Neural-network predictions for possibly hypothetical materials (not first-principles results).

ML-r²SCAN+rVV10 run on As2S5Tl4 (space group Cm, no. 8), (0 0 1) slab finished: surface energy = 0.28 J/m2
ML-GW (G0W0 from HSE06) run on MgMn7Ni4Te16 (space group I4/mmm, no. 139) finished: predicted band gap = 0.14 eV
ML-DFT (r2SCAN) run on N3SbSr2 (space group C2/m, no. 12) finished: shear modulus = 65 GPa
ML-r²SCAN+rVV10 run on indium-selenium-sulfur glass (16 at.% In, 30 at.% Se and 54 at.% S) (remark: a learned potential made the glass) finished: Young's modulus = 18.6 GPa